Surrogate-model predictions for materials that may not exist

ML-DFT (r2SCAN) run on V3Rh in contact with indium arsenide (110) finished: interface energy per unit area = 1.0 J/m^2
ML-DFT (r2SCAN) run on nickel monoaluminide in contact with cadmium selenide (000-1) finished: interface energy per unit area = 1.1 J/m^2
ML-DFT (r2SCAN) run on chromium monoboride in contact with AlGaSb2 (110) finished: interface energy per unit area = 1.7 J/m^2
ML-DFT (r2SCAN) run on V2AlC on Si(111) finished: interface energy per unit area = 0.5 J/m^2